Calculated results with some random noise added

| crystal | case | method | charge-neutral pair binding energy [eV] |
|---|---|---|---|
| zinc-blende AlAs | Be_Al-Be_Al pair | approximate HSE06 | -0.05 |